Estimated by a model fitted to DFT

Q: What does ML-HSE06 give for an empty Hf lattice site with one Re atom in place of a host Hf atom as its nearest neighbour in monoclinic HfO2 (remark: shallow levels aren't counted)?
A: The -3/-4 thermodynamic level (from VBM) is 4.71 eV.

Task: estimate the ML-HSE06 result for F substituting for C paired with Al substituting for Si at nearest-neighbour distance in 4H-SiC.
Answer: binding energy for E_F pinned at the conduction band's bottom 0.99 eV